Machine-learning estimates, not calculations

ML-HSE06 run on 4H-SiC, N_int carrying total charge +1 finished: rate-limiting migration barrier = 2.71 eV
estimated HSE06 run on monoclinic HfO2, 1NN complex of Ta occupying one Hf site with one P atom in place of a host O atom finished: neutral complex dissociation energy = 2.96 eV
ML-estimated HSE06 run on Si2N2O (space group Cmc21), Mo on Si's site next to interstitial Li (remark: shallow levels aren't counted) finished: -1/-2 level relative to the VBM = 6.31 eV
ML-estimated HSE06 run on rhombohedral LaAlO3, 1NN complex of one Sn atom in place of a host Al atom with the C_O substitutional defect finished: charge-conserving binding energy for C_O(-2) + Sn_Al(+1) → C_O–Sn_Al(-1) = 1.08 eV
ML-predicted r2SCAN run on SiO2 (space group P3221), As on interstitial sites carrying total charge 0, α-quartz finished: rate-limiting migration barrier = 0.71 eV
surrogate HSE06 run on zinc-blende SiGe (space group F-43m), Cd on the Si site paired with a Ge vacancy, an ordered alloy finished: binding energy (positive if they attract) (between neutral defects) = 2.06 eV
surrogate r2SCAN run on InGaAs2 (space group P-4m2), interstitial Y atoms with charge +3, ordered zinc-blende finished: rate-limiting migration barrier = 1.32 eV
ML-HSE06 run on Al2O3 (space group C2/m), phosphorus migration by the vacancy mechanism, θ-phase, on O's site, paired with a vacancy of O, charge -1 finished: rate-limiting migration barrier = 4.49 eV
estimated HSE06 run on wurtzite ZnO (space group P63mc), Ag on Zn's site next to Lu on Zn's site (remark: shallow levels aren't counted) finished: +1/0 level, VBM-referenced = 0.73 eV
surrogate r2SCAN run on ZrO2, As on the O site paired with a O vacancy in the -1 charge state, monoclinic finished: energy barrier for diffusion (excluding formation) = 3.05 eV
ML-predicted HSE06 run on alpha-Ge, N_Ge-Ti_Ge pair finished: fixed-charge binding energy (q = 0) = 0.87 eV
ML-predicted HSE06 run on anatase TiO2 (space group I41/amd), nearest-neighbor pair of N on the O site and Ga replacing a Ti atom finished: stabilization energy of the pair in Ga_Ti(-1) + N_O(-1) → Ga_Ti–N_O(-2) = 0 eV